These calculated values have been blurred a little, so none is exact

With approximate r2SCAN meta-GGA, we obtain for P migration by the vacancy mechanism in AlN (P63mc) (wurtzite, on N's site, paired with a vacancy of N, charge +1) a migration barrier (within the (0 0 1) plane) of 4.79 eV. Calculations on the complex formed by a C substitutional on O and an Y substitutional on Zr in monoclinic ZrO2 with approximate HSE06 hybrid DFT yield a transition level above valence band (-1/-3) of 3.5 eV. With approximate HSE06 hybrid DFT, we obtain for the complex formed by a La substitutional on Al and a Si substitutional on Al in α-Al2O3 (R-3c) a transition level above valence band (+1/-1) of 6.63 eV. Calculations on S migration by the vacancy mechanism in ZrN (Fm-3m) (rock-salt, on N's site, paired with a vacancy of N) with approximate r2SCAN meta-GGA yield a migration barrier (in all three dimensions) of 3.43 eV. With approximate HSE06 hybrid DFT, we obtain for vanadium interstitial migration in strontium titanium oxide SrTiO3 (I4/mcm) (tetragonal, q = +5) a migration barrier (in all three dimensions) of 1.65 eV. Calculations on the N–vacancy pair in Si with approximate HSE06 hybrid DFT yield a binding energy (positive if they attract) (N_Si(+1) + v_Si(0) → N_Si–v_Si(+1)) of 2.55 eV. Calculations on the complex formed by a B substitutional on Ga and a vacancy on the As sublattice in gallium arsenide GaAs with approximate HSE06 hybrid DFT (remark: the host may rearrange around B_Ga–v_As(-1); B_Ga–v_As can rearrange into a lower defect; v_As can rearrange into a lower defect) yield a binding energy (positive if they attract) (B_Ga(0) + v_As(-1) → B_Ga–v_As(-1)) of 0.13 eV. Calculations on an oxygen divacancy in anatase TiO2 (I41/amd) with approximate HSE06 hybrid DFT (remark: the host may rearrange around v_O–v_O(+3); at or just beyond a band edge in HSE06) yield a transition level above valence band (+4/+3) of 3.48 eV. Calculations on the complex formed by a Si substitutional on In and a Zr substitutional on In in c-In2O3 with approximate HSE06 hybrid DFT yield a binding energy (positive if they attract) (Fermi level at the host's own trapped hole's level) of 0.15 eV. With approximate HSE06 hybrid DFT, we obtain for C on B's site next to a vacancy of B in BN (F-43m) a binding energy (positive if they attract) (C_B(+1) + v_B(0) → C_B–v_B(+1)) of 0.19 eV. Calculations on P on C's site next to a vacancy of C in 4H-SiC (P63mc) with approximate HSE06 hybrid DFT yield a binding energy (positive if they attract) (P_C(+1) + v_C(+1) → P_C–v_C(+2)) of 0.48 eV. Calculations on O interstitial migration in calcium fluoride CaF2 (Fm-3m) (fluorite-type, q = -2) with approximate r2SCAN meta-GGA (remark: In r2SCAN a form with the displaced host atom further from the guest, or the host further rearranged, lies up to 0.1 eV below the lowest compact form) yield a migration barrier (in all three dimensions) of 1.38 eV.